Surrogate-model predictions

CuAu(101) on a MgSiN₂(100) (β-NaFeO2 type) substrate
functional: surrogate r2SCAN+rVV10
remark: this method failed its lab check
separation work: 1.62 J/m2

Mg(0001) (P6₃/mmc)/Ru₂B₃(101̄0) (P6₃/mmc) junction
functional: surrogate r2SCAN+rVV10
ideal work of separation (W_sep): 2.92 J/m2